amorphous In61Ge39 oxide by ML-r2SCAN+rVV10 (remark: a learned potential made the glass) -> density ρ 5.96 g/cm³
amorphous La73Ti27 oxide by ML-r2SCAN+rVV10 (remark: a learned potential made the glass) -> density ρ 5.77 g/cm³
amorphous Cu34Te66 by ML-r2SCAN+rVV10 (remark: a learned potential made the glass) -> density ρ 6.11 g/cm³
amorphous iron-yttrium-cobalt-boron alloy (76 at.% Fe, 11 at.% Y, 8 at.% Co and 5 at.% B) by ML-r2SCAN (remark: a learned potential made the glass) -> density ρ 7.01 g/cm³
a-B-Bi-Ti-O (cation ratio B:Bi:Ti = 49:35:16) by ML-r2SCAN+rVV10 (remark: a learned potential made the glass) -> density ρ 5.54 g/cm³
amorphous nickel-copper-aluminum-phosphorus alloy (48 at.% Ni, 24 at.% Cu, 11 at.% Al and 17 at.% P) by ML-r2SCAN (remark: a learned potential made the glass) -> density ρ 7.47 g/cm³
amorphous W66Li18P16 by ML-r2SCAN (remark: a learned potential made the glass) -> density ρ 13.96 g/cm³
a-La-Nb-Ti-O (cation ratio La:Nb:Ti = 50:43:7) by ML-r2SCAN+rVV10 (remark: a learned potential made the glass) -> density ρ 5.49 g/cm³
amorphous B-doped HfO2 (7 cation % B) by ML-r2SCAN+rVV10 (remark: a learned potential made the glass) -> density ρ 9.16 g/cm³
amorphous iron-nickel-zirconium-phosphorus alloy (51 at.% Fe, 16 at.% Ni, 9 at.% Zr and 24 at.% P) by ML-r2SCAN (remark: a learned potential made the glass) -> density ρ 7.06 g/cm³
a-Al-Hf-La-O (cation ratio Al:Hf:La = 40:31:29) by ML-r2SCAN+rVV10 (remark: a learned potential made the glass) -> density ρ 6.28 g/cm³
amorphous Ta67Si15Hf13Y5 oxide by ML-r2SCAN+rVV10 (remark: a learned potential made the glass) -> density ρ 6.88 g/cm³